## Cu7V6O19 (space group P-1, triclinic)
ML-r²SCAN+U+rVV10 results
shear modulus: 34.4 GPa

## Ag(001)/GeO2(100) (rutile structure) interface
ML-r²SCAN+rVV10 with HSE06 band edges results
electron barrier: -0.33 eV

## melt-quenched amorphous Ge36Te10Se54
ML-r²SCAN+rVV10 results
remark: a learned potential made the glass
formation energy: -0.15 eV/atom

## C26H28O4 (space group P-1, triclinic), (10-1) face, from the bulk band edges
ML-hybrid DFT (HSE06) results
ionization potential: 5.70 eV

## melt-quenched amorphous Ga29Ge16Se55
ML-r²SCAN+rVV10 results
remark: a learned potential made the glass
density: 4.79 g/cm³

## In7GaSb8 (space group P1)
ML-r²SCAN+rVV10 results
mean linear thermal expansion at 300 K: 5.8 ppm/K

## amorphous Si93Co7 oxide
ML-DFT (r2SCAN) results
remark: a learned potential made the glass
static dielectric constant: 3.95

## Nb5B2S2 (space group Cmce, orthorhombic)
ML-DFT (r2SCAN) results
formation energy: -0.89 eV per atom

## Zr(0001)/1L-WSe2 contact
ML-r²SCAN+rVV10 results
unrelaxed work of separation: 1.81 J/m²

## N in Mo at 900 K
ML-DFT (r2SCAN) results
free energy of segregation to grain boundaries: -2.07 eV

## ZrPd3In2 (space group P-3m1)
ML-DFT (r2SCAN) results
shear modulus: 34.4 GPa

## Cr5CS4 (space group I4/m)
ML-DFT (r2SCAN) results
bulk modulus: 98 GPa